Learned estimates of DFT results (not first-principles results)

- a-SiO₂/a-HfO₂ interface with Gd–Sn oxide interlayer (cation ratio 75:25): ML-r2SCAN meta-GGA (remark: a learned potential made the glass; this method failed a lab check; the HfO2 is largely crystalline) threshold-voltage change (ΔV_TH) -0.36 V
- film of Lu(101̄1) on AlTaO₄(010): ML-r2SCAN+rVV10 (remark: this method failed a lab check) interface separation energy 2.6 J m⁻²
- Sn₄As₃–Ge(111) interface: ML-r2SCAN with HSE06 band edges (remark: this method failed a lab check) Schottky barrier to the conduction band 0.6 eV
- WB₂(0001) on a WO₃(001) substrate: ML-r2SCAN+rVV10 with HSE06 band edges (remark: this method failed a lab check) Schottky barrier to the conduction band -0.9 eV
- ZnSiAs₂ in I4̄2d, tetragonal, (110) facet: ML-r2SCAN meta-GGA ionisation energy 5.4 eV
- Ga₂SbAs in I4̄2d, tetragonal, neutral As vacancy defect, As-rich limit: ML-r2SCAN+rVV10 formation energy E_f 3.5 eV
- Ca₀.₅Pb₀.₅HfO₃/SrSnO₃ heterojunction on a (001) KTaO₃ substrate: an ML model of a dielectric-dependent hybrid with spin–orbit coupling (remark: this method failed a lab check) conduction band lineup (second layer measured from the first layer) -1.6 eV
- Si₂Hg₂Te₃S₃ in R3m, rhombohedral: ML-r2SCAN+rVV10 (remark: without LO-TO splitting) highest phonon wavenumber at q = 0 (without LO–TO splitting) 544 cm⁻¹
- Al₀.₁₂₅Ga₀.₈₇₅As₀.₃₇₅Sb₀.₆₂₅/GaAs₀.₅₆₂₅Sb₀.₄₃₇₅ heterojunction on a (001) GaAs substrate: ML-HSE06 with spin–orbit coupling (remark: this method failed a lab check) conduction band lineup (second layer measured from the first layer) -0.1 eV
- PtNb₂ in Cmcm, orthorhombic, (131) facet: ML-RPBE energy of hydrogen adsorption with the revised Perdew–Burke–Ernzerhof (RPBE) functional -0.8 eV
- ZnCdTe₂ in P4̄m2, tetragonal, Li-on-Cd substitution: ML-HSE06 hybrid DFT (remark: further charges may be stable) acceptor ionization energy (0/-1) 0.0 eV
- ReV on amorphous ZrO2: ML-r2SCAN meta-GGA (remark: a learned potential made the glass) ideal work of separation with unrelaxed surfaces 3.4 J m⁻²
- Hg₀.₁₈₇₅Mg₀.₈₁₂₅S₀.₄₃₇₅Se₀.₁₈₇₅Te₀.₃₇₅/ZnTe heterojunction on a (001) InP substrate: ML-HSE06 with spin–orbit coupling (remark: this method failed a lab check) valence band lineup (first layer measured from the second layer) -0.9 eV
- Ca₂Ba₃ in Cmcm, orthorhombic, (130) facet: ML-RPBE ΔE_ads(OH) at the RPBE level -2.2 eV
- Zn₅TeS₄ in I4̄m2, tetragonal, Te antisite on the Zn site: ML-HSE06 hybrid DFT (remark: further charges may be stable) acceptor ionization energy (0/-1) 1.5 eV
- InScCa₂S₅ in Cmc2₁, orthorhombic: ML-HSE06 hybrid DFT ion-clamped dielectric constant 5.7